Surrogate-model predictions

When interstitial C next to interstitial Cu in 4H-SiC (P63mc) is calculated with ML-HSE06, the complex binding energy ((C$_{i}$–Cu$_{i}$) (q = 0) formed from C$_{i}$ (q = -1) + Cu$_{i}$ (q = +1), positive means attraction) is 1.9 eV.
We ran estimated HSE06 on the tungsten-titanium pair (W$_{Hf}$–Ti$_{Hf}$) in monoclinic HfO$_2$ (P2$_1$/c, monoclinic) and found that its complex binding energy ((Ti$_{Hf}$–W$_{Hf}$) (q = 0) formed from Ti$_{Hf}$ (q = 0) + W$_{Hf}$ (q = 0), positive means attraction) is 0.12 eV.
When the carbon-zirconium pair (C$_{i}$–Zr$_{Y}$) in bixbyite Y$_2$O$_3$ is calculated with ML-HSE06, the complex binding energy ((Zr$_{Y}$–C$_{i}$) (q = +2) formed from Zr$_{Y}$ (q = +1) + C$_{i}$ (q = +1), positive means attraction) is 0.07 eV.
When migration of the cobalt interstitial in AlN (q=+3) is calculated with ML-estimated r2SCAN, the migration barrier is 2.83 eV.
We ran estimated HSE06 on the yttrium-carbon pair (Y$_{Ga}$–C$_{Ga}$) in GaN and found that its complex binding energy ((C$_{Ga}$–Y$_{Ga}$) (q = +2) formed from C$_{Ga}$ (q = +2) + Y$_{Ga}$ (q = 0), positive means attraction) is 0.79 eV.
When Si on Ge's site next to Te on Ge's site in diamond-cubic Ge (Fd-3m) is calculated with surrogate HSE06, the complex binding energy ((Si$_{Ge}$–Te$_{Ge}$) (q = +2) formed from Si$_{Ge}$ (q = 0) + Te$_{Ge}$ (q = +2), positive means attraction) is -0.08 eV.
We ran estimated HSE06 on migration of the nickel interstitial in InP (q=0) and found that its migration barrier is 0.7 eV.
We ran ML-predicted HSE06 on the zirconium-magnesium pair (Zr$_{Si}$–Mg$_{Si}$) in beta-Si$_3$N$_4$ and found that its complex binding energy (Fermi level at the valence band maximum, positive means attraction) is 0.71 eV.
When the magnesium-lithium pair (Mg$_{Al}$–Li$_{Al}$) in corundum (Al$_2$O$_3$) is calculated with estimated HSE06 (remark: shallow levels aren't counted), the (−/2−) CTL above the VBM is 1.71 eV.
We ran surrogate r2SCAN on migration of the germanium interstitial in orthorhombic YF$_3$ (Pnma, orthorhombic) (q=+4) and found that its migration barrier is 2.05 eV.
We ran ML-predicted HSE06 on the scandium-silver pair (Sc$_{Hf}$–Ag$_{Zr}$) in monoclinic ordered Hf$_{0.5}$Zr$_{0.5}$O$_2$ (Pc, monoclinic) (long-range-ordered alloy) and found that its complex binding energy (neutral pair from neutral constituents, positive means attraction) is 0.81 eV.
When Cr migration by the interstitial mechanism in BAs (F-43m) (zinc-blende, charge +3) is calculated with ML-predicted HSE06, the migration barrier is 2.44 eV.
When the manganese-aluminum pair (Mn$_{i}$–Al$_{Cu}$) in cuprite (Cu$_2$O) is calculated with estimated HSE06, the complex binding energy ((Al$_{Cu}$–Mn$_{i}$) (q = +3) formed from Al$_{Cu}$ (q = +2) + Mn$_{i}$ (q = +1), positive means attraction) is -1.03 eV.
When N on O's site next to Ta on Ga's site in beta-Ga2O3 (C2/m) is calculated with ML-predicted HSE06, the complex binding energy (Fermi level at the host's own trapped hole's level, positive means attraction) is -3.17 eV.
When migration of the zirconium interstitial in garnet Y$_3$Al$_5$O$_{12}$ (Ia$\bar{3}$d, cubic) (q=+4) is calculated with ML-estimated r2SCAN, the migration barrier is 1.67 eV.
When the nitrogen-magnesium pair (N$_{O}$–Mg$_{Si}$) in zircon (ZrSiO$_4$) is calculated with ML-estimated HSE06 (remark: shallow levels aren't counted), the (4+/3+) CTL above the VBM is 1.07 eV.